Machine-learning estimates, not calculations

Ru2Si(010) on a Nb3B2(110) substrate
functional: ML-estimated r²SCAN+rVV10
ideal work of separation: 5.13 J/m^2

AlP(110) on a MgB7(001) substrate
functional: ML-estimated r²SCAN+rVV10
ideal work of separation: 2.08 J/m^2